Machine-learning estimates, not calculations

ML-r2SCAN+rVV10 run on Cu(110) grown on cubic ZrO2(111) (remark: this method failed a lab check: work of separation) finished: work of separation = 1.1 J m⁻²
ML-r2SCAN+rVV10 run on Cu3Au(111)/C40-structured TaSi2(0001) stack (remark: this method has passed no lab check, and failed one on pairs that react) finished: work of separation = 3.4 J m⁻²
ML-r2SCAN+rVV10 run on AgAlS2(101) grown on ZnTe(110) finished: work of separation = 0.6 J m⁻²
ML-r2SCAN+rVV10 run on Tl(0001) on Ga-ended Ti2GaC(0001) (211 MAX structure) (remark: this method has passed no lab check, and failed one on pairs that react) finished: work of separation = 1.2 J m⁻²
ML-r2SCAN+rVV10 run on SmRh(110) grown on Mo2GaC(10-12) finished: work of separation = 3.1 J m⁻²
ML-r2SCAN+rVV10 run on Ti2O(10-10) grown on KAs(001) (remark: this method failed a lab check: work of separation) finished: work of separation = 2.1 J m⁻²
ML-r2SCAN+rVV10 run on HfH2(101) grown on Cr3C2(100) finished: work of separation = 3.4 J m⁻²
ML-r2SCAN+rVV10 run on LuIr2(100) grown on Mo(111) finished: work of separation = 4.6 J m⁻²